single-layer PdSe2/RuO2(110) was studied in ML-r²SCAN+rVV10 with HSE06 band edges (remark: this method failed a lab check), where its ΦBn equals 1.33 eV.

monoclinic NiGeO3 in No. 15 (evaluated at temperature T = 300 K) was studied in ML-r²SCAN+U, where its isotopically pure κph equals 12.6 W/m-K.

P-3m1 CaCd2Sb2(0001) on P63/mmc MoSe2(0001) was studied in ML-r²SCAN+rVV10 with HSE06 band edges, where its band offset VBM(film) − VBM(substrate) equals 1.24 eV.

Within ML-PBEsol, tetragonal Ta-Mo-Au compound TaMoAu in No. 129 is found to have a formation enthalpy of -0.13 eV/atom.